Co₄Si₃Sn₄ (Immm, #71) by ML-r2SCAN → product of resistivity and electron mean free path along the most favourable axis 14 ×10⁻¹⁶ Ω m²
lanthanum vanadate (P4/nmm, #129) by ML-r2SCAN → vibrational free energy F_vib at T = 100 K 67 meV per atom
AlCr₄Sc₃ (P4/mmm, #123) by ML-r2SCAN → imaginary part of the interband dielectric function at 0.5 eV 36
Ba₇In₁₃ (P3̄m1, #164) by ML-r2SCAN → vm 1.9 km s⁻¹